ML-PBEsol+U gives triclinic V9Cu2W2O31 (space group P-1, No. 2) an electronic part of the relative permittivity (εel) of 5.9.

ML-r²SCAN gives CaLuON (space group C2) an electronic part of the relative permittivity (εel) of 5.4.

ML-r2SCANh gives cubic CaRh2O4 (space group Fd-3m, No. 227) an electronic part of the relative permittivity (εel) of 5.4.

ML-HSE06 predicts that tetragonal barium bromate (space group I-4, No. 82) has an electronic part of the relative permittivity (εel) of 2.8.

ML-r²SCAN predicts that triclinic Sr4GeO6 (space group P1, No. 1) has a high-frequency dielectric constant ε∞ (r2SCAN) of 3.3.

ML-HSE06 predicts that orthorhombic Sm3SbO7 (space group Cmcm, No. 63) has an electronic part of the relative permittivity (εel) of 3.9.

ML-r²SCAN predicts that trigonal LaPtNbO6 (space group P312, No. 149) has an electronic part of the relative permittivity (εel) of 5.3.

ML-r²SCAN gives orthorhombic Rb3InBi2 (space group Ibam, No. 72) an electronic part of the relative permittivity (εel) of 8.

ML-r²SCAN predicts that rhombohedral lithium metagallate (space group R-3m, No. 166) has an electronic part of the relative permittivity (εel) of 3.4.

ML-r²SCAN gives orthorhombic RaHfO3 (space group Pnma, No. 62) a high-frequency dielectric constant ε∞ (r2SCAN) of 4.4.

ML-r2SCAN+rVV10 and HSE06 gives monoclinic C18H16N2S3 (space group C2/c, No. 15) an electronic part of the relative permittivity (εel) of 3.3.

ML-HSE06 predicts that orthorhombic La4N2S3 (space group Pnnm, No. 58) has an electronic part of the relative permittivity (εel) of 5.9.